Machine-learning estimates for materials that may not exist (not first-principles results)

[ML-r²SCAN+U] Sm2Mg3Cr15PdO36 (space group P-3m1): imaginary part of the dielectric constant due to interband transitions at 1 eV = 3.76
[ML-DFT (r2SCAN)] Ni2SnSb (space group No. 187): imaginary part of the dielectric constant due to interband transitions at 1 eV = 24.4
[ML-DFT (r2SCAN)] HfIrSi (space group No. 189): imaginary part of the dielectric constant due to interband transitions at 1 eV = 19.5
[ML-DFT (r2SCAN)] Zr2Au4P3 (space group No. 119): imaginary part of the dielectric constant due to interband transitions at 1 eV = 24.7
[ML-DFT (r2SCAN)] MgLa6In (space group No. 160): imaginary part of the dielectric constant due to interband transitions at 1 eV = 53.3
[ML-DFT (r2SCAN)] Zr2Hf3ThN6 (space group No. 12): imaginary part of the dielectric constant due to interband transitions at 1 eV = 31.4
[ML-DFT (r2SCAN)] SrLaNi2In4 (space group No. 38): imaginary part of the dielectric constant due to interband transitions at 1 eV = 27.9
[ML-DFT (r2SCAN)] InFe3B2 (space group No. 191): imaginary part of the dielectric constant due to interband transitions at 1 eV = 35.6
[ML-DFT (r2SCAN)] Zr12Cd3Ge2As5 (space group No. 107): imaginary part of the dielectric constant due to interband transitions at 1 eV = 34.6
[ML-DFT (r2SCAN)] Ag6C5Ir (space group No. 71): imaginary part of the dielectric constant due to interband transitions at 1 eV = 14.8
[ML-DFT (r2SCAN)] CaRhPtGe2 (space group No. 25): imaginary part of the dielectric constant due to interband transitions at 1 eV = 34.5
[ML-DFT (r2SCAN)] Sr3Ga2Au (space group Cmmm): imaginary part of the dielectric constant due to interband transitions at 1 eV = 24.5
[ML-DFT (r2SCAN)] Te2Ag3AuZn4 (space group P-4m2): imaginary part of the dielectric constant due to interband transitions at 1 eV = 20.8
[ML-DFT (r2SCAN)] Sc2Pd2Si (space group No. 15): imaginary part of the dielectric constant due to interband transitions at 1 eV = 40.1
[ML-DFT (r2SCAN)] MgSi2Ni3Ir7Ru3 (space group No. 58): imaginary part of the dielectric constant due to interband transitions at 1 eV = 62
[ML-DFT (r2SCAN)] CaLaYMg2ZnAg2 (space group F-43m): imaginary part of the dielectric constant due to interband transitions at 1 eV = 28.3
[ML-DFT (r2SCAN)] AuSbP (space group No. 198): imaginary part of the dielectric constant due to interband transitions at 1 eV = 26.8
[ML-DFT (r2SCAN)] LaRu2Sb2 (space group No. 129): imaginary part of the dielectric constant due to interband transitions at 1 eV = 26.3
[ML-DFT (r2SCAN)] Be2Zn2InAg3BIr6 (space group P4/mmm): imaginary part of the dielectric constant due to interband transitions at 1 eV = 26.7
[ML-DFT (r2SCAN)] Ca2Ga3Ge7Ir6 (space group No. 119): imaginary part of the dielectric constant due to interband transitions at 1 eV = 13.1
[ML-DFT (r2SCAN)] Zr8Al30Cu18Mo (space group Pmmn): imaginary part of the dielectric constant due to interband transitions at 1 eV = 37.0
[ML-DFT (r2SCAN)] MgIn2Sn5 (space group No. 44): imaginary part of the dielectric constant due to interband transitions at 1 eV = 85
[ML-DFT (r2SCAN)] LaSr2Ga2 (space group No. 127): imaginary part of the dielectric constant due to interband transitions at 1 eV = 29.6
[ML-DFT (r2SCAN)] La7SnGe4Pt2Au3 (space group No. 139): imaginary part of the dielectric constant due to interband transitions at 1 eV = 27.9